A fitted model's guesses (not simulated directly)

ML-HSE06 with spin–orbit coupling run on MgS/Al0.125Ga0.875As heterojunction on a (001) Zn0.625Cd0.375Se substrate (remark: this method failed a lab check) finished: electron barrier from the first layer into the second layer = -0.6 eV
ML-HSE06 with spin–orbit coupling run on GaAs0.5625P0.1875Sb0.25/Si0.59375Ge0.40625 heterojunction on a (001) Si substrate (remark: this method failed a lab check) finished: electron barrier from the first layer into the second layer = -0.2 eV
ML-HSE06 with spin–orbit coupling run on GaAs0.9375P0.0625/Al0.125Ga0.875As heterojunction on a (001) InP substrate (remark: this method failed a lab check) finished: electron barrier from the first layer into the second layer = 0.1 eV
ML-HSE06 with spin–orbit coupling run on In0.1875Ga0.8125As0.3125P0.6875/GaAs0.6875P0.3125 heterojunction on a (001) In0.125Al0.875As substrate (remark: this method failed a lab check) finished: electron barrier from the first layer into the second layer = 0.0 eV
ML-HSE06 with spin–orbit coupling run on Al0.5Ga0.5Sb/In0.625Al0.1875Ga0.1875P heterojunction on a (001) Al0.3125Ga0.6875Sb substrate (remark: this method failed a lab check) finished: electron barrier from the first layer into the second layer = -0.7 eV
ML-HSE06 with spin–orbit coupling run on In0.75Ga0.25As/In0.625Al0.375As0.625P0.375 heterojunction on a (001) InAs substrate (remark: this method failed a lab check) finished: electron barrier from the first layer into the second layer = 0.6 eV
ML-HSE06 with spin–orbit coupling run on In0.125Al0.25Ga0.625As/Hg0.375Mg0.625Se on Zn0.8125Cd0.1875Se(001) (remark: this method failed a lab check) finished: electron barrier from the first layer into the second layer = -0.5 eV
ML-HSE06 with spin–orbit coupling run on Ge/AlP heterojunction on a (001) GaAs substrate (remark: this method failed a lab check) finished: electron barrier from the first layer into the second layer = -0.4 eV